Approximate values from a learned model for known or invented materials

compound; symmetry; theory; predicted band gap [eV]
TaTe3V; C2/m, No. 12; ML-r2SCAN; 0.00
Ba12Ni2Ru3Rh3; P21/c; ML-r2SCAN; 0.00
Ti3C5; P4/mmm; ML-PBEsol; 0.00
Ag10Au3Pd5Sc2Y4; P-3m1, No. 164; ML-r2SCAN; 0.00